Surrogate-model predictions

cubic potassium hexachlorostannate (100) covered by silica(001) (P4_12_12)
functional: ML-r2SCAN+rVV10
work of separation W_sep: 1.58 J/m2

cobalt(0001) deposited on lithium oxide (110)
functional: ML-r2SCAN+rVV10
remark: this method failed a lab check: a work of adhesion's change between two substrates
work of separation W_sep: 1.31 J/m2

face-centered cubic gold(100) covered by cubic zirconium carbide (100)
functional: ML-r2SCAN+rVV10
work of separation W_sep: 2.29 J/m2

face-centered cubic platinum(110) covered by cubic TmAu(100)
functional: ML-r2SCAN+rVV10
work of separation W_sep: 5.12 J/m2